Approximate values: calculated results with some random noise added.

Evaluating the VBM of HfSSe relative to PdS₂ for PdS2 on HfSSe (remark: this method failed a lab check: barrier for holes) with approximate r²SCAN+rVV10 with HSE06 band edges gives 0.5 eV.
For a nitrogen atom occupying an oxygen lattice site complexed with the sodium interstitial (N_O–Naᵢ) in alpha-quartz SiO₂ (remark: the host may rearrange around N_O–Na_i(-2); some electrons of N_O–Na_i(-2) may be the host's own), the metastable (-/2-) defect level below the bottom of the conduction band at the approximate HSE level of theory is about 0.63 eV.
For a system consisting of In migration by the vacancy mechanism in TiC (Fm-3m, rock-salt, on Ti's site, paired with a vacancy of Ti) (remark: The search reached its limit of time before it had tried every likely hop, so a lower path is likelier than usual; The C atoms round a vacancy of Ti can bond to each other in many ways, of which a search meets only some), the approximate r²SCAN E_m (3D) is 6.34 eV.
With the approximate HSE functional, the pairing energy (neutral defects, positive if bound) for Li on Zn's site next to Mg on Zn's site in InGaZnO4 (P2/m, an ordered alloy) works out to about -0.13 eV.
The approximate r²SCAN number for the E_m (3D) of Brᵢ migration in rutile GeO₂ (q = -1) is 1.10 eV.
The electron injection barrier that approximate r²SCAN+rVV10 with HSE06 band edges assigns to Cmcm ZrSi2(010) on P4/nmm LaSF(001) (remark: this method failed a lab check: a barrier's change between two metals on one substrate) is about -0.19 eV.
If approximate r²SCAN+rVV10 is used for Pt(111) on BeAl2O4(100) (olivine structure) (remark: this method failed a lab check: a work of adhesion's change between two substrates), the resulting ideal work of separation (W_sep) is about 2.0 J m-2.
Our approximate r²SCAN+rVV10 with HSE06 band edges estimate of the CBM of LaAlO₃ relative to PbTe for PbTe (100) covered by rhombohedral LaAlO₃ (011̄2) is 2.52 eV.
Density functional theory with approximate r²SCAN puts the change in the band discontinuities (GaAs minus germanium) for the GaAs/Ge(001) heterojunction with Se replacing an interfacial Ge atom (2D concentration of 0.78×10¹⁴ atoms per cm²) at about 0.2 eV.
